Surrogate-model predictions

At the ML-estimated HSE06 level, the B_Ga-N_i pair in beta-Ga2O3 (remark: shallow levels aren't counted) shows a ε(+3/+2) − E_V of 0.61 eV.
At the ML-HSE06 level, a nearest-neighbor pair of substitutional As on the C sublattice and Ag in place of one Si atom in 4H-SiC (remark: shallow levels aren't counted) shows a ε(+1/0) − E_V of 0.49 eV.
At the ML-predicted HSE06 level, substitutional S on the O sublattice next to an O_i interstitial in tetragonal SrTiO3 (I4/mcm) (remark: shallow levels aren't counted) shows a ε(+4/+2) referenced to the valence band edge of 1.32 eV.
At the surrogate HSE06 level, substitutional copper on the hafnium sublattice paired with zirconium replacing a hafnium atom in monoclinic HfO2 (remark: shallow levels aren't counted) shows a -1/-2 ionization level above the VBM of 1.98 eV.